| compound | space group | functional | hole effective mass [m₀] |
|---|---|---|---|
| LaY3O6 | C2, no. 5 | ML-DFT-r2SCAN | 4.6 |